fcc Ge, dilute limit of La doping | ML-r²SCAN | heat of solution from its element 0.32 eV